Output of a DFT surrogate for materials that may not exist (not simulated directly)

| formula | space group | case | method | diffusion barrier [eV] |
|---|---|---|---|---|
| Y3ZnS2 | Cmcm, #63 | Zn vacancy hopping, path: the easiest | ML-r2SCAN on a learned potential's paths | 1.26 |
| In2TiMoO8 | P2, #3 | Mo vacancy hopping, ion charge: 3, path: the easiest | ML-r2SCAN on a learned potential's paths | 2.68 |
| Na2Al3GaCu2S8 | Pc, #7 | interstitial Na diffusion, ion charge: 2, path: the easiest | ML-HSE06 on a learned potential's paths | 0.23 |
| SmNbRu2 | P4/mmm, #123 | Ru vacancy hopping, path: the easiest | ML-r2SCAN on a learned potential's paths | 2.19 |
| Ca3Al2O6 | I4/mmm | Ca migration by the interstitial mechanism, charge: 2, path: the easiest | ML-r2SCAN on a learned potential's paths | 0.70 |
| DyNiBi | F-43m, #216 | Dy vacancy hopping, ion charge: 3, path: the easiest | ML-r2SCAN+rVV10 on a learned potential's paths | 2.25 |
| AgAuSe2 | I-42d, #122 | interstitial Ag diffusion, ion charge: 1, path: the easiest | ML-r2SCAN on a learned potential's paths | 0.04 |
| Cd3BeS4 | I-42m, #121 | interstitial S diffusion, path: the easiest | ML-r2SCAN on a learned potential's paths | 0.51 |
| LaHf27Zr26N54 | P-1, #2 | interstitial La diffusion, path: the easiest | ML-r2SCAN on a learned potential's paths | 1.37 |
| Ba3SnS | Pnma, #62 | Ba vacancy hopping, ion charge: 2, path: the easiest | ML-HSE06 on a learned potential's paths | 0.48 |
| Sm3AlS3O3 | P-4m2, #115 | Al vacancy hopping, ion charge: 3, path: the easiest | ML-HSE06 on a learned potential's paths | 1.71 |
| CsTaSe3 | Cmc2_1, #36 | interstitial Se diffusion, path: the easiest | ML-r2SCAN on a learned potential's paths | 0.38 |
| BaScBS4 | P21/m | B migration by the interstitial mechanism, charge: 1, path: the easiest | ML-HSE06 on a learned potential's paths | 0.78 |
| KCuNpS3 | I222, #23 | Np vacancy hopping, ion charge: 2, path: the easiest | ML-HSE06 on a learned potential's paths | 1.82 |
| Sr6In2O | Fm-3m, #225 | interstitial Sr diffusion, path: the easiest | ML-r2SCAN on a learned potential's paths | 0.16 |
| Sr4ZrTiTe4S4 | P2_1/m, #11 | Sr vacancy hopping, ion charge: 2, path: the easiest | ML-HSE06 on a learned potential's paths | 0.88 |
| Sr3La(CN2)2Br5 | Cm, #8 | interstitial Sr diffusion, ion charge: 2, path: the easiest | ML-HSE06 on a learned potential's paths | 1.00 |
| Pt | P6/mmm | Pt migration by the vacancy mechanism, path: the easiest | ML-r2SCAN on a learned potential's paths | 1.15 |
| NiTi11O24 | Pmma, #51 | interstitial O diffusion, ion charge: -2, path: the easiest | ML-HSE06 on a learned potential's paths | 1.14 |
| Lu3CdC2 | P6_3/mmc, #194 | C vacancy hopping, path: the easiest | ML-r2SCAN on a learned potential's paths | 2.30 |
| CaIn4O7 | C2/c | Ca migration by the vacancy mechanism, charge: 2, path: the easiest | ML-r2SCAN on a learned potential's paths | 3.23 |
| Cs2Li3GaS4 | Ibam, #72 | Cs vacancy hopping, ion charge: 2, path: the easiest | ML-r2SCAN on a learned potential's paths | 0.58 |
| SnBi4Te7 | P-3m1, #164 | interstitial Sn diffusion, ion charge: 2, path: the easiest | ML-HSE06 on a learned potential's paths | 0.96 |
| CaAs2Se4 | P4_12_12, #92 | Se vacancy hopping, ion charge: -2, path: the easiest | ML-HSE06 on a learned potential's paths | 0.71 |